Surrogate-model predictions (not first-principles results):

Crystal & Symmetry & System & Method & Remark & Result \\
\hline
ordered MgBr$_{0.5}$Cl$_{1.5}$ & R$\bar{3}$m & $\mathrm{Mn_{Mg}}$ center, defect formation energy minimized over growth conditions & ML-r²SCAN+rVV10 with HSE06 band edges & further charges may be stable & E$_{form}$ at the VBM (q = 0) -0.09 eV \\
AsCaO$_4$Tl & P2$_1$/m & - & ML-r²SCAN+rVV10 & - & SOC-corrected formation energy -2.00 eV per atom \\